Estimates for ideal, clean interfaces

With ML-estimated r²SCAN+rVV10, we obtain for cubic ZrRu(110) deposited on cubic scandium monosulfide (100) a work of separation of 2 J/m².